Neither calculated nor measured, every value below is a machine-learned model's estimate of what the named method would find. Some random noise has been added.

The surrogate r2SCAN prediction for the bulk-to-interface transfer energy (dopant energy at the best interface site minus that in the semiconductor) of an interface between HfZn2 and Si(110) containing interstitial Sc (remark: an idealized interface) is -2.32 eV.
When a vacancy decorated with four Ge on adjacent substitutional sites in Si after capturing Al at an interstitial site is treated with surrogate HSE06, the incremental binding energy (separate cluster and interstitial minus the combined complex, all neutral) is 5.38 eV.
Surrogate HSE06 puts the pair binding energy (energy of the isolated neutral defects minus that of the neutral pair) for the 1NN complex of Sc at an interstitial site with a single Mn atom replacing Si in silicon at 2.19 eV.
Our surrogate HSE06 estimate of the neutral-state binding energy for one P atom in place of a host Si atom adjacent to vanadium on the Ge sublattice in SiGe, ordered as zinc blende (the real alloy is random) is about 1.5 eV.
For a system consisting of silicon containing a single Cl interstitial attached to a cluster of one S substituted next to a vacancy, the surrogate HSE06 trapping energy (energy released when the neutral cluster binds one more neutral interstitial) is about 4.0 eV.
In the case of SiGe with Y at a site normally held by Ge sitting right next to Zn on the Ge sublattice, the pair binding strength (energy by which the neutral pair lies below its separate neutral constituents) from surrogate HSE06 is 0.91 eV.
Applied to one Ga atom in place of a host Si atom with Ag on the Si sublattice as its nearest neighbour in SiGe, ordered as zinc blende (the real alloy is random) (remark: all defects neutral), surrogate HSE06 gives the pairwise binding energy as 0.0 eV.
With exchange and correlation described by surrogate r2SCAN, the work of separation for an overlayer of Pd(001) on CaO(001) (rock salt structure) with 7.0 atoms/nm² of B at the buried interface (remark: not checked against measurements) is 1.6 J/m2.
